Note: every value here is a machine-learned estimate of the named method's result; none was calculated or measured. Some random noise has been added.

The entry for a defect pair of a selenium substitutional and a tantalum substitutional in silicon-I records the ML-HSE06 E<sub>b</sub> (neutral defects, energy cost of separating the pair) as about 1.5 eV.
If you need the segregation energy (energy change on moving the dopant from inside the semiconductor to its most stable interface site) for the indium-on-Si substitution at the interface of Si(111) with an overlayer of CaAl<sub>2</sub> (relaxed from COD 1010450) (remark: an idealized interface), ML-r2SCAN gives -2.2 eV.
For Pt(111) on PtCoO<sub>2</sub>(01-12) with 13.5 atoms of aluminum per square nanometre between them (remark: this method has passed no lab check, and failed one on pairs that react), we find the ML-r2SCAN+rVV10 relaxed adhesion energy (work per area to split the interface, minimized over which surface keeps the impurity) to be 3.83 J/m^2.
If ML-r2SCAN is used for the tantalum interstitial located at the Si(110)/YIn<sub>3</sub> boundary (remark: an idealized interface), the resulting segregation energy (final minus initial energy as the dopant leaves the semiconductor interior for the best interface site) is -1.6 eV.
Question: For the vacancy–cobalt complex (V_As–Co_Ga) in CuAu-type As₂GaIn (modeled as an ordered alloy), what is the E_bind (energy cost of separating the pair) for neutral pair from neutral constituents in ML-HSE06? Answer: 0.04 eV.
Property: binding energy Eb (energy released on pairing) for neutral defects; system: interstitial Au next to interstitial Sc in monoclinic HfO2 (P21/c); ML-HSE06 value: 2.22 eV.
Estimated binding energy (positive if they attract) (between neutral defects) for Nb_{i}-Nb_{i} in GaP (gallium phosphide) (ML-HSE06): 1.29 eV.
If ML-r2SCAN is used for the In(101)/β-gallia-structured Al<sub>2</sub>O<sub>3</sub>(100) boundary decorated with oxygen at a dose of 2.3e14 cm^-2 (remark: not checked against measurements), the resulting relaxed work of adhesion is 0.4 J/m^2.
Our ML-r2SCAN estimate of the segregation energy (best interface site versus semiconductor bulk, negative values favour pile-up) for gallium on the Si sublattice at the ZrGa/Si(110) interface (remark: an idealized interface) is -1.3 eV.
The ML-HSE06 number for the binding energy (positive if they attract) (between neutral defects) of the B–Ru complex (B_i–Ru_i) in 3C-GaP is about 2.0 eV.
[ML-r2SCAN+rVV10] The relaxed film-substrate work of separation for Sn(100) in contact with C49-structured TiSi<sub>2</sub>(010) across an interface containing an amount of nitrogen equivalent to 0.25 ML (remark: this method has passed no lab check, and failed one on pairs that react) is 1.21 J/m^2.
Method: ML-r2SCAN; property: segregation energy; structure: substitutional nitrogen on the Si site where ErBi (relaxed from COD 1539423) meets Si(111) (remark: an idealized interface); value: -2.5 eV.
According to ML-r2SCAN+rVV10, the relaxed work of separation (cost per unit area of detaching the film, with the impurity on the more favourable face) for Ag(111) on α-cristobalite-structured SiO<sub>2</sub>(111) with 14.3 atoms of titanium per square nanometre trapped beneath the film (remark: this method failed a lab check: a work of adhesion's change between two substrates) equals about 2.71 J/m^2.
This section concerns the F_i defect bound to the Al4V cluster in diamond-cubic Ge, whose sequential binding energy (energy with which the preformed neutral cluster holds one further neutral interstitial) in ML-HSE06 is about 2.8 eV.
